Neural-network predictions for known or invented materials

Compound & Symmetry & Method & Birefringence at 589 nm \\
\hline
SSnTeO$_{6}$ & No. 163 & ML-r2SCAN shifted to the HSE06 gap & 0.113 \\
Mn$_{2}$AtCl$_{3}$ & No. 17 & ML-r2SCAN+U+rVV10 shifted to the HSE06 gap & 0.059 \\
CuSb(PO4)2 & C2/m & ML-r2SCAN shifted to the HSE06 gap & 0.28 \\
Li2CeYF8 & I-4 & ML-r2SCAN+U shifted to the HSE06 gap & 0.0123 \\
Ba$_{5}$SiO$_{4}$Br$_{6}$ & No. 15 & ML-r2SCAN shifted to the HSE06 gap & 0.0144 \\
TlH2PO3 & Pna21 & ML-r2SCAN shifted to the HSE06 gap & 0.0225 \\
Na$_{2}$GaIO$_{6}$ & No. 14 & ML-r2SCAN shifted to the HSE06 gap & 0.0075 \\
Sc$_{3}$NaO$_{2}$S$_{3}$ & No. 62 & ML-r2SCAN shifted to the HSE06 gap & 0.177 \\
Zr$_{15}$PdO$_{32}$ & No. 1 & ML-r2SCAN+U shifted to the HSE06 gap & 0.080 \\
AgGeNbO$_{5}$ & No. 13 & ML-r2SCAN shifted to the HSE06 gap & 0.097 \\
C11H10ClCuN3O2 & P-1 & ML-r2SCAN+rVV10 shifted to the HSE06 gap & 0.40 \\
Ca$_{15}$PoS$_{14}$ & No. 164 & ML-r2SCAN shifted to the HSE06 gap & 0.0067 \\